{"formula": "C5H6FNO5", "sg": "P-1", "xc": "ML-r2SCAN+rVV10", "effective mass (holes) [m0]": 12}
{"formula": "C16H10GaN12", "sg": "P-1", "xc": "ML-r2SCAN+rVV10", "effective mass (holes) [m0]": 10}